At the ML-r2SCAN+rVV10 level, ZrSiGeSe5 in P21/m shows a zero point energy of 32.0 meV/atom.